# Predictions of a model fitted to DFT for known or invented materials

When CaIrCuSi2 in I-4m2 is calculated with ML-r²SCAN, the predicted band gap is 0.00 eV.